Estimates from a network trained on simulations for known or invented materials (not simulated directly):

ML-r2SCAN meta-GGA run on GaAgSeS [I212121] finished: modulus of rigidity = 18.1 GPa
ML-r2SCAN+rVV10 with HSE06 band edges run on Fm-3m TiN(100) on P31c Ge3N4(10-10) (remark: this method failed a lab check) finished: barrier height ΦBn = 1.62 eV
ML-r2SCAN meta-GGA run on iridium in aluminum at 750 K finished: segregation free energy at grain boundaries (ΔF_seg) = -0.62 eV
ML-r2SCAN+rVV10 run on rubidium magnesium gold telluride (RbMgAuTe2) [Cmme] finished: hole effective mass = 0.64 m_0